Neural-network predictions for real and hypothetical materials (not simulated directly)

| formula | space group | case | functional | remark | result |
|---|---|---|---|---|---|
| (102)-oriented C2 Hf3 Mg2 N5 Ti2 surface | I-42m | - | ML-r²SCAN | - | surface energy 1.5 J/m² |
| Si(111) covered by VNi2, with Sc segregation | - | - | ML-r2SCAN with HSE06 band edges | this method failed a lab check | electron barrier 0.4 eV |
| Fe1 Ge5 Mn4 Nb3 Sr1 | P1 | - | ML-r²SCAN | - | formation energy -0.3 eV per atom |
| Mg2C | Fm-3m | Pt on C's site | ML-r2SCAN with HSE06 band edges | further charges may be stable | transition level above valence band (0/-1) 1.7 eV |